Rough figures, taken from calculations and perturbed at random

Indium replacing a gallium atom next to a scandium atom occupying a gallium site in wurtzite GaN [P63mc] was studied in approximate HSE06, where its binding energy (attraction positive) for In_Ga(0) + Sc_Ga(0) → In_Ga–Sc_Ga(0) equals 0.15 eV.
The Al_Ge substitutional defect and Al on the Ge sublattice side by side in rutile GeO2 was studied in approximate HSE06, where its fixed-charge binding energy for Al_Ge(-1) + Al_Ge(-1) → Al_Ge–Al_Ge(-2) equals -0.52 eV.
The Si_As-Si_As pair in zinc-blende GaAs was studied in approximate HSE06, where its binding energy of the pair in charge state -2 equals -0.31 eV.
One Zr atom in place of a host Al atom in the first coordination shell of substitutional Zr on the Al site in alpha-Al2O3 was studied in approximate HSE06, where its binding energy (positive if they attract) (Zr_Al(0) + Zr_Al(+1) → Zr_Al–Zr_Al(+1)) equals 0.96 eV.